Approximate values from a learned model for materials that may not exist (not calculations):

We ran ML-HSE06 hybrid DFT on amorphous Si62Y22Sc16 oxide (remark: a learned potential made the glass) and found that its estimated band gap (tail states included) is 5.78 eV.
We ran ML-r2SCAN meta-GGA on amorphous silicon lanthanum oxynitride (La/(Si+La) = 0.19, N/(N+O) = 0.1) (remark: a learned potential made the glass) and found that its estimated band gap (tail states included) is 3.78 eV.
When a-Ga₀.₇₃Se₀.₂Sb₀.₀₇ is calculated with ML-r2SCAN+D3 (remark: a learned potential made the glass), the estimated band gap excluding tail states is 1.54 eV.
We ran ML-r2SCAN meta-GGA on a-Si₀.₈₄Mg₀.₁₆O₁.₈₄ (remark: a learned potential made the glass) and found that its estimated band gap (tail states included) is 4.64 eV.
We ran ML-HSE06 hybrid DFT on amorphous Se79Al21 oxynitride with 37% N (remark: a learned potential made the glass) and found that its estimated band gap (tail states included) is 3.22 eV.
When a-Te₀.₈₇Sb₀.₁₃ is calculated with ML-r2SCAN+D3 (remark: a learned potential made the glass), the estimated band gap excluding tail states is 0.85 eV.
When a-Se₀.₈₄Ge₀.₁Si₀.₀₆ is calculated with ML-r2SCAN+D3 (remark: a learned potential made the glass), the estimated band gap excluding tail states is 1.76 eV.
We ran ML-r2SCAN meta-GGA on amorphous Si50Mg37Y13 oxide (remark: a learned potential made the glass) and found that its estimated band gap (tail states included) is 4.45 eV.
We ran ML-r2SCAN+D3 on a-Se₀.₆₂Sb₀.₂₇Ga₀.₁₁ (remark: a learned potential made the glass) and found that its estimated band gap excluding tail states is 1.47 eV.
When a-Te₀.₅₈Ga₀.₂S₀.₁₇Sb₀.₀₅ is calculated with ML-HSE06 hybrid DFT (remark: a learned potential made the glass), the estimated band gap excluding tail states is 1.38 eV.
When amorphous Sb20Si5S75 is calculated with ML-r2SCAN+D3 (remark: a learned potential made the glass), the estimated band gap excluding tail states is 1.64 eV.
We ran ML-r2SCAN meta-GGA on amorphous titanium strontium silicon oxynitride (Sr/(Ti+Sr+Si) = 0.38, Si/(Ti+Sr+Si) = 0.23, N/(N+O) = 0.2) (remark: a learned potential made the glass) and found that its estimated band gap (tail states included) is 2.68 eV.
When a-Ge₀.₄₈S₀.₄₄Se₀.₀₇As₀.₀₁ is calculated with ML-HSE06 hybrid DFT (remark: a learned potential made the glass), the estimated band gap excluding tail states is 2.06 eV.
We ran ML-HSE06 hybrid DFT on a-Si₀.₅₂Ta₀.₂₉Al₀.₁₉O₂.₀₅ (remark: a learned potential made the glass) and found that its estimated band gap (tail states included) is 4.95 eV.
We ran ML-HSE06 hybrid DFT on amorphous silicon yttrium titanium tantalum oxynitride (Y/(Si+Y+Ti+Ta) = 0.16, Ti/(Si+Y+Ti+Ta) = 0.08, Ta/(Si+Y+Ti+Ta) = 0.05, N/(N+O) = 0.37) (remark: a learned potential made the glass) and found that its estimated band gap (tail states included) is 3.41 eV.
We ran ML-HSE06 hybrid DFT on amorphous strontium scandium oxynitride (Sc/(Sr+Sc) = 0.49, N/(N+O) = 0.4) (remark: a learned potential made the glass) and found that its estimated band gap (tail states included) is 2.83 eV.